Estimates, from a fitted model

Columns: ML-estimated highest zone-center phonon frequency [cm⁻¹]; ML-estimated θ_D [K]; ML-estimated enthalpy of formation ΔH_f [eV/atom]; ML-estimated heat conductivity [W/(m K)]
K2RhC2 is 1900 248 0.01 3.37
MgMo0.01W0.99O4 is 920 457 -2.62 4.29
FeBi2 is 150 161 0.13 5.4
CuZn2N2 is 640 379 0.04 9.6
Mn3MoO6 (R3) is 730 413 -2.03 2.37
CdCu3 is 230 274 -0.02 188
RbCu2B3NbSe7 is 830 203 -0.55 1.15
F6MoRb2 is 610 229 -2.92 1.76